Output of a DFT surrogate for possibly hypothetical materials (not simulated directly)

When As on Cr's site in CrO3 (P21/m) is calculated with ML-HSE (remark: further charges may be stable), the charge-state transition level (0/−) referenced to the VBM is 2.18 eV.
When C on O's site in Cs5BiMo4O16 (C2/c) is calculated with ML-HSE (remark: further charges may be stable), the charge-state transition level (0/−) referenced to the VBM is 3.15 eV.
When Se vacancy in MgHgSeS (R3m) is calculated with ML-r²SCAN with HSE06 band edges (remark: further charges may be stable), the charge-state transition level (0/−) referenced to the VBM is 1.23 eV.
When fluorine replacing oxygen in BaPdTeO6 (P312) is calculated with ML-r²SCAN with HSE06 band edges (remark: further charges may be stable), the charge-state transition level (0/−) referenced to the VBM is 2.86 eV.
When C on O's site in Sr2GaSbO6 (I4/m) is calculated with ML-HSE (remark: further charges may be stable), the charge-state transition level (0/−) referenced to the VBM is 2.94 eV.
We ran ML-HSE on a selenium antisite on the beryllium site in Cd3BeSe4 (P-43m) (remark: further charges may be stable) and found that its charge-state transition level (0/−) referenced to the VBM is 1.76 eV.
When interstitial nitrogen in Mg2NbN3 (Cmme) is calculated with ML-r²SCAN with HSE06 band edges (remark: further charges may be stable), the charge-state transition level (0/−) referenced to the VBM is 1.73 eV.
We ran ML-HSE on a zinc antisite on the phosphorus site in CaZn2P2 (P-3m1) (remark: further charges may be stable) and found that its charge-state transition level (0/−) referenced to the VBM is 0.84 eV.
When lithium replacing magnesium in KMgP3O9 (P-6c2) is calculated with ML-r²SCAN with HSE06 band edges (remark: further charges may be stable), the charge-state transition level (0/−) referenced to the VBM is 1.86 eV.
When interstitial oxygen in Al3NbO6 (P21/c) is calculated with ML-r²SCAN with HSE06 band edges (remark: further charges may be stable), the charge-state transition level (0/−) referenced to the VBM is 1.09 eV.
We ran ML-HSE on Si on O's site in Sr5Ta2O10 (P21) (remark: further charges may be stable) and found that its charge-state transition level (0/−) referenced to the VBM is 3.31 eV.
When cobalt replacing arsenic in K3BAs2 (C2/c) is calculated with ML-HSE (remark: further charges may be stable), the charge-state transition level (0/−) referenced to the VBM is 1.43 eV.